Rough figures, taken from calculations and perturbed at random.

Approximate hybrid DFT (HSE06) binding energy E$_b$ for ($\mathrm{Si_{Ga}}$–$\mathrm{V_{In}}$)$^{2-}$ formed from $\mathrm{Si_{Ga}}^{+}$ + $\mathrm{V_{In}}^{3-}$ (> 0 is attractive) for a $\mathrm{Si_{Ga}}$-$\mathrm{V_{In}}$ pair in indium gallium zinc oxide (InGaZnO$_4$) (P2/m, an ordered alloy) (remark: Si_Ga–v_In can rearrange into a lower defect): 0.75 eV.
For a system consisting of migration of the $\mathrm{Ta_{Ni}}$–$\mathrm{V_{Ni}}$ pair in fcc Ni, the approximate DFT (r2SCAN) E$_b$ (solute–vacancy, positive = attractive) is about 0.16 eV.
The barrier to long-range migration in three dimensions for Ge migration by the vacancy mechanism in C (Fd-3m, diamond-cubic, on C's site, paired with a vacancy of C, charge -2), according to approximate hybrid DFT (HSE06), is about 8.42 eV.
Density functional theory with approximate PBE0 puts the binding energy E$_b$ for ($\mathrm{C_{B}}$–$\mathrm{Si_{B}}$)$^{2+}$ formed from $\mathrm{C_{B}}^{+}$ + $\mathrm{Si_{B}}^{+}$ (> 0 is attractive) for a $\mathrm{C_{B}}$-$\mathrm{Si_{B}}$ pair in hexagonal BN at -0.87 eV.
With the approximate hybrid DFT (HSE06) functional, the binding energy E$_b$ for neutral pair from neutral constituents (> 0 is attractive) for O on N's site next to Zr on Al's site in wurtzite AlN (P63mc) works out to about 0.9 eV.
We consider a $\mathrm{Al_{Zn}}$-$\mathrm{Li_{Zn}}$ pair in wurtzite OZn (P6$_3$mc) (remark: a level of Li_Zn(0) may be missing; Li_Zn probably holds its hole too weakly here), for which the approximate hybrid DFT (HSE06) binding energy E$_b$ for neutral pair from neutral constituents (> 0 is attractive) is 2.98 eV.
Approximate r²SCAN+rVV10 with HSE06 band edges predicts the valence-band offset (PtSe$_2$ minus PtTeSe) for PtTeSe on PtSe2 (remark: this method failed a lab check: barrier for holes) to be about -0.48 eV.
For reference, the approximate DFT (r2SCAN) migration energy for two-dimensional diffusion in the (1 0 0) plane for interstitial F ($\mathrm{F_{i}}$) diffusion in monoclinic HfO$_2$ (charge state +1) (remark: The r2SCAN search in 96 sites also met a path whose top is at only about 1.8 eV; At the highest saddle the closed shell isn't the lowest electronic state; If the spin changes on the way, to 2 unpaired electrons, the barrier in r2SCAN could be as low as 1.86 eV; If the spin changes on the way, to 2 unpaired electrons, the barrier in HSE06 could be as low as 2.31 eV) is 2.01 eV.
The approximate r²SCAN+rVV10 with HSE06 band edges data give the valence-band offset (LiCl minus InN) for LiCl (100)/InN (10$\bar{1}$0) as about -3.0 eV.
System: a $\mathrm{Al_{Ga}}$-$\mathrm{Ca_{Ga}}$ pair in wurtzite GaN (P6$_3$mc); functional: approximate DFT (r2SCAN); binding energy E$_b$ for ($\mathrm{Al_{Ga}}$–$\mathrm{Ca_{Ga}}$)$^{0}$ formed from $\mathrm{Al_{Ga}}^{0}$ + $\mathrm{Ca_{Ga}}^{0}$ (> 0 is attractive): 0.1 eV.
For the energy of segregation to the interface from within Si$_{0.5}$Ge$_{0.5}$ for interstitial lithium at the interface of Si$_{0.5}$Ge$_{0.5}$ grown on (001)-oriented silicon (1.69×10¹⁴ per cm²) (remark: the alloy is an ordered stand-in), the approximate hybrid DFT (HSE06) value is 0.0 eV.
Turning to interstitial H ($\mathrm{H_{i}}$) diffusion in fcc Rh, the approximate DFT (r2SCAN) barrier to long-range migration in three dimensions amounts to about 0.03 eV.
The short answer is that the approximate DFT (r2SCAN) upper bound on the migration barrier in the (0 0 1) plane for Br migration by the interstitial mechanism in InGaZnO4 (P2/m, ordered crystalline, charge -1) (remark: r2SCAN's barrier changed by -0.40 eV from the smaller supercell to the larger, so it may not be converged in the cell's size; In r2SCAN another form that isn't compact lies up to 0.2 eV below the one that the barrier counts from) is 1.3 eV.
The predicted ΔΦ$_{Bn}$ for the S-for-Ge substitution at plane 5, site 3 (1 Ge + 3 Si coordination) in a-Ti$_{0.33}$(Si,Ge)0.67-on-Si$_{0.5}$Ge$_{0.5}$ contact sample 4, using approximate HSE06 with spin–orbit coupling, is about -0.51 eV.
